Estimates for ideal, clean interfaces

monoclinic Ta₂Se₃(101̄) grown on cubic PrH₂(111) by ML-r2SCAN+rVV10 → work per unit area to separate the interface into two free surfaces 1.18 J/m²
cubic Ir(100) grown on tetragonal AgAlSe₂(110) by ML-r2SCAN+rVV10 (remark: this method failed a lab check: work of separation) → work per unit area to separate the interface into two free surfaces 2.73 J/m²
C2/c Cu6Sn5(110) on Im-3m Ra(110) by ML-r2SCAN+rVV10 → work per unit area to separate the interface into two free surfaces 1.53 J/m²
Pnma LaAsTe(001) on C2/m BaBiO3(010) by ML-r2SCAN+rVV10 → work per unit area to separate the interface into two free surfaces 1.77 J/m²
cubic Mo₃Si(111) grown on hexagonal LaGa₂(101̄1) by ML-r2SCAN+rVV10 → work per unit area to separate the interface into two free surfaces 2.9 J/m²
tetragonal AgAlSe₂(101) grown on cubic BAs(110) by ML-r2SCAN+rVV10 → work per unit area to separate the interface into two free surfaces 0.79 J/m²
Im-3m Na(100) on P63mc InN(11-20) by ML-r2SCAN+rVV10 (remark: this method failed a lab check: work of separation) → work per unit area to separate the interface into two free surfaces 1.22 J/m²
hexagonal close-packed Lu(0001) grown on cubic ThN(100) by ML-r2SCAN+rVV10 → work per unit area to separate the interface into two free surfaces 2.23 J/m²
Pm-3m ZrRu(100) on P213 CoSi(100) by ML-r2SCAN+rVV10 → work per unit area to separate the interface into two free surfaces 4 J/m²
hexagonal PtSn(101̄0) grown on orthorhombic YGe(010) by ML-r2SCAN+rVV10 → work per unit area to separate the interface into two free surfaces 2.1 J/m²
I4/mmm Ba4As2O(001) on Fm-3m Rb2TeCl6(100) by ML-r2SCAN+rVV10 → work per unit area to separate the interface into two free surfaces 0.25 J/m²
tetragonal WSi₂(001) grown on CaFe2O4-type SrY₂O₄(001) by ML-r2SCAN+rVV10 (remark: this method failed a lab check: work of separation) → work per unit area to separate the interface into two free surfaces 1.77 J/m²
CuPd(110) on RuB2(110) (ruthenium diboride structure) by ML-r2SCAN+rVV10 (remark: this method has passed no lab check, and failed one on pairs that react) → reversible work per unit area to separate the interface into two free surfaces 3.68 J/m²
Im-3m Mo(111) on P63/mcm Sc5Si3(0001) by ML-r2SCAN+rVV10 → work per unit area to separate the interface into two free surfaces 4.24 J/m²
B-terminated CuAl2-structured Mo₂B(001)–Li(110) interface by ML-r2SCAN+rVV10 (remark: this method has passed no lab check, and failed one on pairs that react) → reversible work per unit area to separate the interface into two free surfaces 2.4 J/m²
B3 AlSb(111)B grown on rhombohedral RbLaSe₂(0001) by ML-r2SCAN+rVV10 → work per unit area to separate the interface into two free surfaces 0.44 J/m²
CuAl2-structured Ni₂B(112)–Co(0001) interface by ML-r2SCAN+rVV10 (remark: this method has passed no lab check, and failed one on pairs that react) → reversible work per unit area to separate the interface into two free surfaces 4.08 J/m²
monoclinic CuAl(101̄) grown on hexagonal C(0001) by ML-r2SCAN+rVV10 → work per unit area to separate the interface into two free surfaces 0.38 J/m²
orthorhombic Na₂PtO₂(011) grown on monoclinic BaBiO₃(001) by ML-r2SCAN+rVV10 → work per unit area to separate the interface into two free surfaces 1.1 J/m²
B3 BeTe(100) grown on cubic BaO(100) by ML-r2SCAN+rVV10 → work per unit area to separate the interface into two free surfaces 1.72 J/m²
hexagonal Nb₃S₄(101̄0) grown on orthorhombic Na₂PtO₂(011) by ML-r2SCAN+rVV10 (remark: this method failed a lab check: work of separation) → work per unit area to separate the interface into two free surfaces 1.17 J/m²
P63/mmc NiAs(10-10) on I222 Ag2BaSnSe4(001) by ML-r2SCAN+rVV10 (remark: this method failed a lab check: work of separation) → work per unit area to separate the interface into two free surfaces 0.46 J/m²
Cmcm VB(010) on Pm-3m FeRh(100) by ML-r2SCAN+rVV10 → work per unit area to separate the interface into two free surfaces 7.34 J/m²
tetragonal HfH₂(112) grown on cubic PrN(100) by ML-r2SCAN+rVV10 (remark: this method failed a lab check: work of separation) → work per unit area to separate the interface into two free surfaces 1.56 J/m²
monoclinic Ir₄Si₅(101̄) grown on hexagonal MnTe(0001) by ML-r2SCAN+rVV10 (remark: this method failed a lab check: work of separation) → work per unit area to separate the interface into two free surfaces 1.23 J/m²
ε-Cu₁₅Si₄(100) grown on hexagonal TiSe(101̄0) by ML-r2SCAN+rVV10 → work per unit area to separate the interface into two free surfaces 1.45 J/m²
cubic LaSn₃(111) grown on hexagonal ZnO(0001)B by ML-r2SCAN+rVV10 (remark: this method failed a lab check: work of separation) → work per unit area to separate the interface into two free surfaces 2.08 J/m²
orthorhombic MgTe₂O₅(001) grown on t-HfO₂(100) by ML-r2SCAN+rVV10 → work per unit area to separate the interface into two free surfaces 0.75 J/m²
hexagonal MoP(101̄1) grown on hexagonal TaSi₂(0001) by ML-r2SCAN+rVV10 → work per unit area to separate the interface into two free surfaces 4.3 J/m²
orthorhombic ScGe₂(021) grown on monoclinic MgGeO₃(110) by ML-r2SCAN+rVV10 (remark: this method failed a lab check: work of separation) → work per unit area to separate the interface into two free surfaces 0.97 J/m²
cubic Fe(100) grown on orthorhombic BaZnF₄(110) by ML-r2SCAN+rVV10 (remark: this method failed a lab check: work of separation) → work per unit area to separate the interface into two free surfaces 1.02 J/m²
I-43m Li3NbO4(100) on Pnma La2TiO5(100) by ML-r2SCAN+rVV10 → work per unit area to separate the interface into two free surfaces 1.04 J/m²